Machine-learning estimates, not calculations

## β-Si3N4, extra H atom between lattice sites with an extra Fe atom between lattice sites as its nearest neighbour
surrogate HSE06 results
remark: shallow levels aren't counted
transition level above valence band (0/-1): 4.21 eV

## α-Al2O3, yttrium on the aluminum site next to a nitrogen interstitial
ML-HSE06 results
remark: shallow levels aren't counted
(+1/0) level measured from the valence band maximum: 2.82 eV